Machine-learning estimates, not calculations

wurtzite GaN, V_N-F_i pair | ML-estimated HSE06 | Fermi-level-dependent binding energy at mid-gap: 1.72 eV